Output of a DFT surrogate for materials that may not exist (not first-principles results)

Fe6BiO12 [R-3] by ML-DFT-r2SCAN (remark: without LO-TO splitting) → highest phonon wavenumber at q = 0 (without LO–TO splitting) 655 1/cm
Li2AlBO4 [I-4] by ML-PBE0 (remark: without LO-TO splitting) → highest phonon wavenumber at q = 0 (without LO–TO splitting) 974 1/cm
SrMg2Pt [Cmcm] by ML-DFT-r2SCAN (remark: without LO-TO splitting) → highest phonon wavenumber at q = 0 (without LO–TO splitting) 263 1/cm
La16Bi16O47S [P1] by ML-r2SCANh (remark: without LO-TO splitting) → highest phonon wavenumber at q = 0 (without LO–TO splitting) 657 1/cm
Ac3La3As2Se12 [P-1] by ML-r2SCAN+rVV10 (remark: without LO-TO splitting) → highest phonon wavenumber at q = 0 (without LO–TO splitting) 224 1/cm
BiHgO2F [R-3] by ML-DFT-r2SCAN (remark: without LO-TO splitting) → highest phonon wavenumber at q = 0 (without LO–TO splitting) 555 1/cm
MgNiO2 [C2] by ML-r2SCAN0 (remark: without LO-TO splitting) → highest phonon wavenumber at q = 0 (without LO–TO splitting) 567 1/cm
CaNAg [Pnma] by ML-DFT-r2SCAN (remark: without LO-TO splitting) → highest phonon wavenumber at q = 0 (without LO–TO splitting) 565 1/cm
YMgInSe3 [Cmcm] by ML-r2SCAN+rVV10 (remark: without LO-TO splitting) → highest phonon wavenumber at q = 0 (without LO–TO splitting) 326 1/cm
TlCF4 [Pnma] by ML-DFT-r2SCAN (remark: without LO-TO splitting) → highest phonon wavenumber at q = 0 (without LO–TO splitting) 1326 1/cm
AgZn2AlS4 [I-42m] by ML-HSEsol (remark: without LO-TO splitting) → highest phonon wavenumber at q = 0 (without LO–TO splitting) 449 1/cm
Lu2NiPtO6 [I4/mmm] by ML-r2SCAN+U (remark: without LO-TO splitting) → highest phonon wavenumber at q = 0 (without LO–TO splitting) 704 1/cm
RbSrB3O6 [C2221] by ML-DFT-r2SCAN (remark: without LO-TO splitting) → highest phonon wavenumber at q = 0 (without LO–TO splitting) 1522 1/cm
LuCuO2 [R-3m] by ML-r2SCANh (remark: without LO-TO splitting) → highest phonon wavenumber at q = 0 (without LO–TO splitting) 715 1/cm
CsK2At3 [P-3m1] by ML-r2SCAN+rVV10 (remark: without LO-TO splitting) → highest phonon wavenumber at q = 0 (without LO–TO splitting) 125 1/cm
Cs3Pt2 [R-3] by ML-DFT-r2SCAN (remark: without LO-TO splitting) → highest phonon wavenumber at q = 0 (without LO–TO splitting) 146 1/cm